Estimates for ideal, clean interfaces

surrogate r2SCAN+rVV10 run on hexagonal AuSn(0001)/tetragonal CaZnF₄(112) junction (remark: this method failed a lab check: work of separation) finished: work of separation per unit area = 0.48 J/m^2